Estimated by a model fitted to DFT

compound  space group  case  method  result
alpha-GaN  -  Fe at an interstitial site adjacent to Lu replacing Ga  estimated hybrid DFT (HSE06)  binding energy (positive if they attract) (Fermi level at the valence band's top) 0.21 eV
2H-WS<sub>2</sub>  No. 194  Se replacing S adjacent to O replacing S  surrogate hybrid DFT (HSE06)  binding energy (positive if they attract) (Fermi level at mid-gap) 0.01 eV
2H-MoS<sub>2</sub>  -  Se replacing S adjacent to Mg replacing Mo  ML-predicted hybrid DFT (HSE06)  binding energy (positive if they attract) (Mg_Mo(-2) + Se_S(0) → Mg_Mo–Se_S(-2)) 0.06 eV
diamond (C)  -  Cl at an interstitial site adjacent to a substitutional O dopant  surrogate hybrid DFT (HSE06)  binding energy (positive if they attract) (O_C(-1) + Cl_i(0) → O_C–Cl_i(-1)) 5.29 eV